Estimates for ideal, clean interfaces

cubic ScAl<sub>3</sub> (100)/hexagonal LaGa<sub>2</sub> (10-12)
functional: ML-estimated r²SCAN+rVV10
work of separation: 1.92 J m⁻²

P-6m2 ZrTe(10-10) on Fd-3m LaRu2(111)
functional: ML-estimated r²SCAN+rVV10
work of separation: 1.64 J m⁻²

La(001) on ZnF2(110) (rutile structure)
functional: ML-estimated r²SCAN+rVV10
remark: this method failed a lab check: a work of adhesion's change between two substrates
work of separation: 2.3 J m⁻²

cubic CoS<sub>2</sub> (100)/tetragonal CrO<sub>2</sub> (100)
functional: ML-estimated r²SCAN+rVV10
work of separation: 0.49 J m⁻²